Properties predicted by machine learning (not first-principles results)

At the ML-r²SCAN level, NiScSi2 [#63] shows an interband ε2 (1.25 eV) of 19.
At the ML-r²SCAN level, Ga5Ir2Sn5 [#12] shows an interband ε2 (1.25 eV) of 39.
At the ML-r²SCAN level, GaIr2V4Zn [#187] shows an interband ε2 (1.25 eV) of 37.
At the ML-r²SCAN level, BaMg4Sn8 [I4/mmm] shows an interband ε2 (1.25 eV) of 42.
According to ML-r²SCAN, AlGaSc [#227] has an interband ε2 (1.25 eV) of 30.
According to ML-r²SCAN, C5Cu2Sc [#71] has an interband ε2 (1.25 eV) of 12.
According to ML-r²SCAN, AuSiSrTi2 [#107] has an interband ε2 (1.25 eV) of 21.
At the ML-r²SCAN level, BaFeInMg [#160] shows an interband ε2 (1.25 eV) of 22.
At the ML-r²SCAN level, Ca4MgZn2 [#166] shows an interband ε2 (1.25 eV) of 15.
According to ML-r²SCAN, Ba2Bi2Pb [#71] has an interband ε2 (1.25 eV) of 16.
According to ML-r²SCAN, InMnRh [#62] has an interband ε2 (1.25 eV) of 26.
According to ML-r²SCAN, Nb2ScZn2 [#8] has an interband ε2 (1.25 eV) of 35.
At the ML-r²SCAN level, ScNi5 [P6/mmm] shows an interband ε2 (1.25 eV) of 36.
At the ML-r²SCAN level, B4Ga2CN [P-3m1] shows an interband ε2 (1.25 eV) of 5.0.
At the ML-r²SCAN level, Th3CdGa3Ge2 [P-62m] shows an interband ε2 (1.25 eV) of 38.
According to ML-r²SCAN, CoLa2Mg [#134] has an interband ε2 (1.25 eV) of 25.
According to ML-r²SCAN, BiRh3Th [#31] has an interband ε2 (1.25 eV) of 34.
According to ML-r²SCAN, InPtRh2Sc4 [#166] has an interband ε2 (1.25 eV) of 14.
At the ML-r²SCAN level, Ba4Sr6In2Ge6Bi [R-3m] shows an interband ε2 (1.25 eV) of 10.
According to ML-r²SCAN, AgSc4S8 [F-43m] has an interband ε2 (1.25 eV) of 2.5.
At the ML-r²SCAN level, P10Zn5Zr3 [#59] shows an interband ε2 (1.25 eV) of 13.
According to ML-r²SCAN, Bi2Ga3Ge10Sc5 [#160] has an interband ε2 (1.25 eV) of 32.
At the ML-r²SCAN level, CoGaPtSi [#47] shows an interband ε2 (1.25 eV) of 21.
At the ML-r²SCAN level, Al5Ba4InLa [#187] shows an interband ε2 (1.25 eV) of 28.